cubic BaSe(100)/cubic GaN(110); ML-r2SCAN+rVV10 with HSE06 band edges; VBO (BaSe relative to GaN) 0.5 eV
F-43m CdSe(110) on Cmcm La3TaO7(110); ML-r2SCAN+rVV10 with HSE06 band edges; VBO (CdSe relative to La₃TaO₇) 0.9 eV
tetragonal In₂S₃(001)/hexagonal AlN(101̄0); ML-r2SCAN+rVV10 with HSE06 band edges; VBO (In₂S₃ relative to AlN) 0.5 eV
orthorhombic CaSO₄(100)/cubic GaAs(111)A, lattice match 2; ML-r2SCAN+rVV10 with HSE06 band edges; VBO (CaSO₄ relative to GaAs) -4.6 eV
antifluorite Na₂O(110)/hexagonal Al₅C₃N(0001); ML-r2SCAN+rVV10 with HSE06 band edges; VBO (Na₂O relative to Al₅C₃N) -2.2 eV
P4/nmm BiOF(001) on Fm-3m BaF2(110); ML-r2SCAN+rVV10 with HSE06 band edges; VBO (BiOF relative to BaF₂) 1.5 eV
hexagonal SrCuAs(101̄2)/cubic Si(100); ML-r2SCAN+rVV10 with HSE06 band edges; VBO (SrCuAs relative to Si) 0.5 eV
anti-Ruddlesden-Popper Na₄OI₂(001)/zircon-type HfSiO₄(100); ML-r2SCAN+rVV10 with HSE06 band edges; VBO (Na₄OI₂ relative to HfSiO₄) 3.3 eV
hexagonal MoTe₂(0001)/triclinic Bi₄O₇(010); ML-r2SCAN+rVV10 with HSE06 band edges; VBO (MoTe₂ relative to Bi₄O₇) 0.2 eV
P-6m2 InSe(0001) on Pnma LaYO3(100); ML-r2SCAN+rVV10 with HSE06 band edges; VBO (InSe relative to LaYO₃) 0.8 eV
Fm-3m LiBr(110) on C2/c LuNbO4(110); ML-r2SCAN+rVV10 with HSE06 band edges; VBO (LiBr relative to LuNbO₄) 0.8 eV
P63/m Ca5P3O12F(11-20) on P63/mmc BN(0001); ML-r2SCAN+rVV10 with HSE06 band edges; VBO (Ca₅P₃O₁₂F relative to BN) -0.7 eV